ML estimates for possibly hypothetical materials.

Calculations on HfTaInCu2Pd2 (space group C222) with ML-PBEsol yield an electrical resistivity at 300 K of 42.6 micro-ohm cm. With ML-r2SCAN, we obtain for Hf2TcPd (space group Fm-3m) an electrical resistivity at 300 K of 14.8 micro-ohm cm. With ML-r2SCAN, we obtain for Sc3Nb8GaSiSn4 (space group C2) an electrical resistivity at 300 K of 147 micro-ohm cm. Calculations on Sc8Cr2Te6As3 (space group P4/nmm) with ML-r2SCAN yield an electrical resistivity at 300 K of 69 micro-ohm cm. Calculations on CsK7Ge2Au (space group P4mm) with ML-PBEsol yield an electrical resistivity at 300 K of 32.4 micro-ohm cm. With ML-r2SCAN, we obtain for Pm8Re4Ir3Pt9 (space group Cc) an electrical resistivity at 300 K of 120 micro-ohm cm. With ML-r2SCAN, we obtain for Sc2Ti5C3 (space group P4bm) an electrical resistivity at 300 K of 52 micro-ohm cm. With ML-r2SCAN, we obtain for Pd4Te (space group P-421c) an electrical resistivity at 300 K of 38.7 micro-ohm cm. Calculations on Ba4Ca4InO4 (space group P3m1) with ML-r2SCAN yield an electrical resistivity at 300 K of 71 micro-ohm cm. Calculations on Ti2SnGa3 (space group Cmmm) with ML-r2SCAN yield an electrical resistivity at 300 K of 19.9 micro-ohm cm. With ML-r2SCAN, we obtain for AlNi2Si (space group Fm-3m) an electrical resistivity at 300 K of 9.9 micro-ohm cm. With ML-r2SCAN, we obtain for CaPtZn (space group P-62m) an electrical resistivity at 300 K of 16.8 micro-ohm cm. With ML-r2SCAN, we obtain for Pr3SnC (space group Pm-3m) an electrical resistivity at 300 K of 55 micro-ohm cm. With ML-r2SCAN, we obtain for DyHf3Zr3N4 (space group Immm) an electrical resistivity at 300 K of 34.0 micro-ohm cm. Calculations on CuCo2Se4 (space group Fd-3m) with ML-r2SCAN yield an electrical resistivity at 300 K of 89 micro-ohm cm. Calculations on HfTi2Te (space group I-43m) with ML-r2SCAN yield an electrical resistivity at 300 K of 125 micro-ohm cm.